Approximate values: calculated results with some random noise added.

We report the approximate DFT-r2SCAN E_m in the (1 0 0) plane for Li migration by the interstitial mechanism in HfO2 (P21/c, monoclinic, charge +1) as 1.26 eV.
As for the Mg-vacancy pair (Mg_Sc–V_O) in C-type scandium oxide, the lowest total energy found for defects 4.18 Å apart minus that of the nearest pair in the +1 charge state with approximate DFT-r2SCAN comes out at about 0.57 eV.
Here the association energy (neutral pair from neutral constituents, positive if bound) for the Sc-Ta pair (Sc_Hf–Ta_Hf) in o-hafnium oxide (Pca2₁) is given by approximate DFT-HSE06 as about 3.9 eV.
Using approximate DFT-r2SCAN, we find that the Gibbs free energy of grain boundary segregation for Mo alloyed with Os (T = 400 K) is about -1.1 eV.
Approximate DFT-HSE06 predicts the 3D migration barrier for Sn interstitial migration in fluorite-type calcium fluoride (Fm-3m, q=0) (remark: r2SCAN's barrier changed by -0.34 eV from the smaller supercell to the larger, so it may not be converged in the cell's size) to be about 0.40 eV.
The barrier height for electrons going from PtTeS to Mo₀.₅W₀.₅Te₂ for Mo₀.₅W₀.₅Te₂/PtTeS bilayer (remark: unreliable, as it has next to no gap), according to approximate r²SCAN+rVV10 with HSE06 band edges, is about 0.8 eV.
Turning to the orthorhombic SrCaSn(101)/orthorhombic ZnGeN₂(100) heterojunction, the approximate r²SCAN+rVV10 with HSE06 band edges barrier height for electrons going from ZnGeN₂ to SrCaSn amounts to about -1.09 eV.
Evaluating the bulk-to-interface segregation energy ΔE_seg (Si₀.₅Ge₀.₅ bulk reference) for Al incorporated on Ge or Si sites at the boundary between the Si₀.₅Ge₀.₅ layer and the underlying Si(110) (areal density 1.19 × 10¹⁴ cm⁻²) (remark: the alloy is an ordered stand-in) with approximate DFT-HSE06 gives about 0.05 eV.
System: PbTiO3/NaTa0.75Nb0.25O3 on PbTiO3(001); functional: approximate dielectric-dependent hybrid+SOC; barrier height for holes going from PbTiO₃ to NaTa₀.₇₅Nb₀.₂₅O₃: 1.0 eV.
According to approximate DFT-r2SCAN, the E_mig along [1 1 0] for Ge-vacancy-assisted migration of Ge-site Hf in rutile germanium dioxide (P4₂/mnm, q=-4) equals about 3.09 eV.
Evaluating the dopant energy in bulk AlAs relative to bulk GaAs for Mn in place of Al or Ga at the interface of AlAs on GaAs(001) (1.56×10¹⁴ per cm²) with approximate DFT-r2SCAN gives about 0.2 eV.
Turning to aluminum occupying germanium or silicon sites at the interface of silicon grown on (001)-oriented Si₀.₇₅Ge₀.₂₅ (areal density 1.66 × 10¹⁴ cm⁻²) (remark: the alloy is an ordered stand-in), the approximate DFT-HSE06 bulk-to-interface segregation energy ΔE_seg (Si₀.₇₅Ge₀.₂₅ bulk reference) amounts to about 0.0 eV.
With exchange and correlation described by approximate DFT-r2SCAN, the Gibbs free energy of grain boundary segregation for Rh alloyed with C (T = 550 K) is -0.8 eV.
